amorphous 33.3Ta2O5–60SiO2–6.7TiO2 (mol%) / an ML model of a learned potential / mass per unit volume 4.6 g/cm3